Learned estimates of DFT results for known or invented materials (not simulated directly):

[ML-r2SCAN+rVV10 with HSE06 band edges] La₂O₂Se(01-11) (P-3m1) covered by MgCl₂(0001) (P-3m1): VBO (MgCl₂ − La₂O₂Se) = -4.16 eV
[ML-r2SCAN+rVV10 with HSE06 band edges] I4/mmm OsAl2(101) on P3221 SiO2(01-11): VBO (OsAl₂ − SiO₂) = 4.77 eV
[ML-r2SCAN+rVV10 with HSE06 band edges] LiCoO₂(0001) (R-3m) covered by SrIn₂P₂(0001) (P6₃/mmc): VBO (SrIn₂P₂ − LiCoO₂) = 2.22 eV
[ML-r2SCAN+rVV10 with HSE06 band edges] P63/mmc Zr2N2S(0001) on I41/a SrMoO4(101): VBO (Zr₂N₂S − SrMoO₄) = 3.07 eV
[ML-r2SCAN+rVV10 with HSE06 band edges] BN(110) (F-43m) covered by GaN(10-10) (P6₃mc): VBO (GaN − BN) = 0.53 eV
[ML-r2SCAN+rVV10 with HSE06 band edges] Fm-3m CaO(100) on F-43m InP(100): VBO (CaO − InP) = -1.99 eV
[ML-r2SCAN+rVV10 with HSE06 band edges] LaAlO₃(100) (Pm-3m) covered by YScO₃(100) (Pnma): VBO (YScO₃ − LaAlO₃) = -0.01 eV
[ML-r2SCAN+rVV10 with HSE06 band edges] Ca₂GeO₄(101) (Pnma) covered by TlCl(110) (Pm-3m): VBO (TlCl − Ca₂GeO₄) = 1.26 eV
[ML-r2SCAN+rVV10 with HSE06 band edges] BaZnO₂(01-12) (P3₁21) covered by K₂S₃(100) (Cmc2₁): VBO (K₂S₃ − BaZnO₂) = 1.14 eV
[ML-r2SCAN+rVV10 with HSE06 band edges] K₂Te(110) (Fm-3m) covered by BeS(110) (F-43m): VBO (BeS − K₂Te) = -0.89 eV
[ML-r2SCAN+rVV10 with HSE06 band edges] CuAlO₂(10-10) (P6₃/mmc) covered by ZnV₂O₆(10-1) (C2/m): VBO (ZnV₂O₆ − CuAlO₂) = -2.17 eV
[ML-r2SCAN+rVV10 with HSE06 band edges] MnTe(0001) (P6₃/mmc) covered by KCl(100) (Fm-3m): VBO (KCl − MnTe) = -1.69 eV